ZrNCl monolayer/Rh(111) interface by ML-r2SCAN+rVV10 with HSE06 band edges (remark: this method failed a lab check) → Schottky barrier Φn 0.25 eV
ZrNCl monolayer/TiN(100) interface by ML-r2SCAN+rVV10 with HSE06 band edges (remark: this method failed a lab check) → Schottky barrier Φn -0.04 eV
Sb2Te3 monolayer/RuAl(110) interface by ML-r2SCAN+rVV10 with HSE06 band edges (remark: this method failed a lab check) → Schottky barrier Φn -0.14 eV
monolayer PdS2 on Mo(110) by ML-r2SCAN+rVV10 with HSE06 band edges (remark: this method failed a lab check) → Schottky barrier Φn 1.07 eV
WSi2N4 monolayer/NiSi2(110) interface by ML-r2SCAN+rVV10 with HSE06 band edges (remark: this method failed a lab check) → Schottky barrier Φn 1.58 eV
monolayer antimonene on IrO2(110) by ML-r2SCAN+rVV10 with HSE06 band edges (remark: this method failed a lab check) → Schottky barrier Φn 0.81 eV
Sb2Te3 monolayer/TiTe2 interface by ML-r2SCAN+rVV10 with HSE06 band edges (remark: this method failed a lab check) → Schottky barrier Φn 0.39 eV
monolayer PtTe2 on Mg(10-10) by ML-r2SCAN+rVV10 with HSE06 band edges (remark: this method failed a lab check) → Schottky barrier Φn 0.81 eV
GeSe monolayer/ZrC(100) interface by ML-r2SCAN+rVV10 with HSE06 band edges (remark: this method failed a lab check) → Schottky barrier Φn 1.08 eV
α-In2Se3 monolayer (tetrahedral In down)/TaSe2 interface by ML-r2SCAN+rVV10 with HSE06 band edges (remark: this method failed a lab check) → Schottky barrier Φn 1.29 eV
arsenene monolayer/Pt(111) interface by ML-r2SCAN+rVV10 with HSE06 band edges (remark: this method failed a lab check) → Schottky barrier Φn 0.91 eV
monolayer BiOBr on TaC(100) by ML-r2SCAN+rVV10 with HSE06 band edges (remark: this method failed a lab check) → Schottky barrier Φn -0.59 eV
monolayer PdS2 on HfSiS by ML-r2SCAN+rVV10 with HSE06 band edges (remark: this method failed a lab check) → Schottky barrier Φn 0.76 eV
WSSe monolayer (S side down)/PdBi2 interface by ML-r2SCAN+rVV10 with HSE06 band edges (remark: this method failed a lab check) → Schottky barrier Φn 0.26 eV
HfS2 monolayer/Ti3C2Cl2 interface by ML-r2SCAN+rVV10 with HSE06 band edges (remark: this method failed a lab check) → Schottky barrier Φn 0.24 eV
InSe monolayer/TaN(110) interface by ML-r2SCAN+rVV10 with HSE06 band edges (remark: this method failed a lab check) → Schottky barrier Φn 0.99 eV
Bi2Se3 monolayer/NbS2 interface by ML-r2SCAN+rVV10 with HSE06 band edges (remark: this method failed a lab check) → Schottky barrier Φn 0.52 eV
GaSe monolayer/Ti3C2Cl2 interface by ML-r2SCAN+rVV10 with HSE06 band edges (remark: this method failed a lab check) → Schottky barrier Φn 1.24 eV
MoSi2N4 monolayer/Cu(111) interface by ML-r2SCAN+rVV10 with HSE06 band edges (remark: this method failed a lab check) → Schottky barrier Φn 0.60 eV
ZrS3 monolayer/Sb(0001) interface by ML-r2SCAN+rVV10 with HSE06 band edges (remark: this method failed a lab check) → Schottky barrier Φn 0.13 eV
MoSe2 monolayer/TaN(110) interface by ML-r2SCAN+rVV10 with HSE06 band edges (remark: this method failed a lab check) → Schottky barrier Φn 0.57 eV
phosphorene monolayer/Mo(100) interface by ML-r2SCAN+rVV10 with HSE06 band edges (remark: this method failed a lab check) → Schottky barrier Φn 0.83 eV
MoSi2N4 monolayer/Sn(100) interface by ML-r2SCAN+rVV10 with HSE06 band edges (remark: this method failed a lab check) → Schottky barrier Φn 0.44 eV
monolayer WSSe (Se side down) on Al(100) by ML-r2SCAN+rVV10 with HSE06 band edges (remark: this method failed a lab check) → Schottky barrier Φn 1.07 eV